ML-PBEsol + spin-orbit coupling gives the La-Fe-In compound LaFe₄In [F-43m] an electron-phonon resistivity at 300 K of 82 μΩ·cm. ML-r2SCAN meta-GGA gives the (130) surface plane of magnesium platinum silicide MgPt₂Si [Cmcm] a vacuum work function of 4.55 eV. ML-r2SCAN meta-GGA predicts that the (310) surface plane of thallium lead thorium telluride Tl₂Pb₃ThTe₆ [C2/m] (from the bulk band edges) has an ionization potential (IP) of 4.75 eV. ML-r2SCAN+rVV10 with HSE06 band edges predicts that SrNb₄O₆(001)/Te₂O₅(001) (remark: this method failed a lab check) has an electron Schottky barrier of 0.58 eV. ML-r2SCAN+rVV10 predicts that P4mm PbTiO3(100) on P63/mmc MoTe2(0001) (remark: this method failed a lab check) has a work of separation per unit area of 0.49 J/m^2. ML-r2SCAN+rVV10 predicts that the barium hafnium tantalum oxide Ba₃HfTa₄O₁₅ [P4/mbm] has a formation enthalpy of -3.41 eV per atom. ML-r2SCAN meta-GGA predicts that the zinc beryllium selenide ZnBe₃Se₄ [C222] has an electron band mass of 0.40 m₀. ML-r2SCAN meta-GGA gives RbLi₁₁Cu₂RhF₂₁ [Cm] a formation enthalpy of -2.69 eV per atom. ML-r2SCAN meta-GGA gives the interface between Nb and AlSb(110) an interfacial energy of 0.63 J/m^2. ML-r2SCAN meta-GGA predicts that the barium technetium hydride BaTcH₉ [Cmcm] (remark: without LO-TO splitting) has an ω_max(Γ) of 2093 cm-1. ML-r2SCAN+rVV10 predicts that glassy H₅Ni₂₅Pt₇₀ (density 1.987 g/cm³) (remark: a learned potential made the glass) has an E of 112 GPa. ML-r2SCAN+rVV10 with HSE06 band edges predicts that the tetragonal PbTiO₃(210)/ZnO(11-20) interface has a VBO (PbTiO₃ − ZnO) of 0.76 eV. ML-r2SCAN+rVV10 gives K2Rh3Te6 [C2/m] a shear modulus of 16.9 GPa. ML-r2SCAN meta-GGA gives Ti4P3 on AlGaN2(0001) an interfacial energy of 0.35 J/m^2. ML-r2SCAN meta-GGA gives Rh and Zr on each other's sites in Zr3RhAl3 [Cmcm] (charge: 0) a formation energy of a close antisite pair of 2.06 eV. ML-r2SCAN+rVV10 gives the strontium samarium magnesium selenide SrSm₈Mg₃Se₁₆ [Fd-3m] (remark: 4f levels left out) a predicted bandgap energy of 1.74 eV.